According to ML-r²SCAN+rVV10, tetragonal GeO2(110) on a BaAgP(10-12) substrate (remark: this method failed a lab check) has a work of separation W_sep of 1.35 J/m². At the ML-r2SCAN level, Pt3AlSi5 (Imm2) shows an estimated band gap of 0.00 eV. At the ML-HSE06 level, YSmO3 (No. 8) (remark: 4f levels left out) shows an estimated band gap of 5.29 eV. At the ML-r²SCAN+rVV10 level, a Ru(11-20) contact to MoSi2N4 monolayer shows an unrelaxed work of separation W_sep of 0.86 J/m². At the ML-GW (G0W0@r²SCAN) level, C14H11NO4S (No. 2) shows an estimated band gap of 4.68 eV. According to an ML model of a dielectric-dependent hybrid with spin–orbit coupling, Y0.5Bi0.5Al0.75Sc0.25O3/Ba0.5Sr0.5TiO3 on NdGaO3(001) (remark: this method failed a lab check) has a conduction band offset of the second layer with respect to the first layer of -1.53 eV. According to ML-r²SCAN+rVV10, ordered K0.25Na0.75Ir (No. 36) has an estimated band gap of 0.00 eV. At the ML model of the study of adsorption in HSE06+D4 (starting from r²SCAN's structures) level, a (211)-oriented GaRh surface (No. 221) shows an E_ads of OH (HSE06+D4) of -0.20 eV. According to ML-r2SCAN, the (11-28) surface of AlTiSbO6 (P-31c) (from the bulk band edges) has an ionization potential (IP) of 7.94 eV. According to ML-r2SCAN, Zr12Pt5Ca (No. 12) has a modulus of rigidity (G) of 43.4 GPa. According to ML-r2SCAN, a (010)-oriented NiCoTe2 surface (No. 7) has a surface formation energy of 0.32 J/m². According to ML-r2SCAN, AlBeBO4 (No. 7) has an E_f of -2.93 eV atom⁻¹. At the ML-r²SCAN+rVV10 with HSE06 band edges level, Ag(111) on Ti-ended CaTiO3(010) (orthorhombic perovskite structure) shows a ΦBn of 0.41 eV. According to ML-HSE06 with spin–orbit coupling, an In0.75Ga0.25P0.8125Sb0.1875/In0.25Al0.75As0.625Sb0.375 heterostructure on a (001) In0.875Al0.125As substrate (remark: this method failed a lab check) has a valence band offset of the first layer with respect to the second layer of 0.00 eV. At the ML-r2SCAN level, amorphous SiO2/HfO2 with a mixed-oxide dipole layer (50% Nb, 50% Yb) (remark: a learned potential made the glass; this method failed a lab check; the HfO2 is largely crystalline) shows a ΔVT of -0.084 V. According to ML-r2SCAN, amorphous SiO2/HfO2 with an oxide layer of 75% Ho and 25% Yb (remark: a learned potential made the glass; this method failed a lab check; the HfO2 is largely crystalline) has a ΔVT of -0.337 V. According to ML-r2SCAN, a (101)-oriented Li4Ge2O surface (No. 129) has a vacuum work function of 2.97 eV. At the ML-rev-vdW-DF2 level, K2GeMg (No. 160) shows an estimated band gap of 0.00 eV. According to ML-r²SCAN with HSE06 band edges, interstitial H (H(i)) in TaInO4 (No. 13) (defect formation energy minimized over growth conditions) (remark: further charges may be stable) has a defect formation energy with EF halfway between the VBM and CBM of 0.28 eV. At the ML-r2SCAN level, crystalline Hf3Al on amorphous HfO2 (remark: a learned potential made the glass) shows an unrelaxed work of separation of 3.86 J/m². According to ML-r²SCAN+D3, non-crystalline Ge38S52Sb10 (remark: a learned potential made the glass) has an estimated band gap excluding tail states of 1.69 eV. At the ML-r2SCAN level, TaPd3 on InGaP2(110) shows an interface energy per unit area of 0.49 J/m². According to ML-r2SCAN, Ga3In8Ag2 (No. 65) has an E_f of 0.04 eV atom⁻¹. At the ML-r2SCAN level, largely disordered CaW deposited on a-SiO2 (remark: a learned potential made the glass; this method failed a lab check) shows an effective workfunction Φ_eff of 2.97 eV.